Estimates for ideal, clean interfaces

crystal & theory & remark & result \\
\hline
MgAg(110) (Pm-3m) covered by WSi2(101) (I4/mmm) & ML-r2SCAN+rVV10 & - & work of separation per unit area 2.28 J/m2 \\
RbLuO2(10-14) (R-3m) covered by La2SiO5(10-1) (P21/c) & ML-r2SCAN+rVV10 & - & work of separation per unit area 0.88 J/m2 \\
RbCaF3(100) (Pm-3m) covered by CoSi2(111) (Fm-3m) & ML-r2SCAN+rVV10 & this method failed a lab check: work of separation & work of separation per unit area 0.71 J/m2 \\
CoSi(110) (P213) covered by CoPt(100) (P4/mmm) & ML-r2SCAN+rVV10 & - & work of separation per unit area 3.84 J/m2 \\
V3Si(100) (Pm-3n) covered by TaB(010) (Cmcm) & ML-r2SCAN+rVV10 & - & work of separation per unit area 5.67 J/m2 \\
CuAl2(110) (I4/mcm) covered by Ag(100) (Fm-3m) & ML-r2SCAN+rVV10 & - & work of separation per unit area 2.11 J/m2 \\
Cu2GeTe3(101) (Imm2) covered by LaGa2(0001) (P6/mmm) & ML-r2SCAN+rVV10 & - & work of separation per unit area 2.22 J/m2 \\
P-6m2 LiPd(10-11) on Fm-3m BaF2(111) & ML-r2SCAN+rVV10 & this method failed a lab check: work of separation & work of separation per unit area 0.74 J/m2 \\
Ru5Si3(110) (Pbam) covered by Hf5Ge3(10-10) (P63/mcm) & ML-r2SCAN+rVV10 & - & work of separation per unit area 4.73 J/m2 \\
I4/mcm TiSb2(110) on Fdd2 PtF4(010) & ML-r2SCAN+rVV10 & this method failed a lab check: work of separation & work of separation per unit area 4.66 J/m2 \\
P63/mmc Dy(10-10) on P63/mmc MoTe2(0001) & ML-r2SCAN+rVV10 & this method failed a lab check: work of separation & work of separation per unit area 1.37 J/m2 \\
film of Y(0001) on diamond-type C(111) & ML-r2SCAN+rVV10 & this method failed its lab check & interface separation energy 2.31 J/m2 \\
GaN(110) (F-43m) covered by GeTe(110) (Fm-3m) & ML-r2SCAN+rVV10 & - & work of separation per unit area 0.75 J/m2 \\
NiAl(110) on In2O3(01−12) (corundum structure) & ML-r2SCAN+rVV10 & this method failed a lab check: a work of adhesion's change between two substrates & interface separation energy 2.03 J/m2 \\
Pnma TlAgTe(001) on I41/amd HfSiO4(110) & ML-r2SCAN+rVV10 & - & work of separation per unit area 0.37 J/m2 \\
TaP(001) (I41md) covered by Y2C(10-14) (R-3m) & ML-r2SCAN+rVV10 & - & work of separation per unit area 3.32 J/m2 \\
Pd20Te7(01-12) (R-3) covered by ZrIr3(100) (Pm-3m) & ML-r2SCAN+rVV10 & - & work of separation per unit area 3.75 J/m2 \\
I-42d CdGeAs2(110) on Pbam Bi2Al4O9(100) & ML-r2SCAN+rVV10 & - & work of separation per unit area 0.67 J/m2 \\
NdSF(001) (P4/nmm) covered by BaMoO3(100) (Pm-3m) & ML-r2SCAN+rVV10 & this method failed a lab check: work of separation & work of separation per unit area 1.62 J/m2 \\
Xe(100) (Fm-3m) covered by AlGaAs2(001) (P-4m2) [zincblende (100)] & ML-r2SCAN+rVV10 & - & work of separation per unit area 0.17 J/m2 \\
Fm-3m InTe(100) on P6/mmm AlB2(10-12) & ML-r2SCAN+rVV10 & - & work of separation per unit area 0.93 J/m2 \\
CdP2(100) (Pna21) covered by DyH2(111) (Fm-3m) & ML-r2SCAN+rVV10 & this method failed a lab check: work of separation & work of separation per unit area 1.09 J/m2 \\
Pt(111) (Fm-3m) covered by YSi2(001) (I41/amd) & ML-r2SCAN+rVV10 & - & work of separation per unit area 4.41 J/m2 \\
Si(100) (Fd-3m) covered by ZrRu(110) (Pm-3m) & ML-r2SCAN+rVV10 & this method failed a lab check: work of separation & work of separation per unit area 3.51 J/m2 \\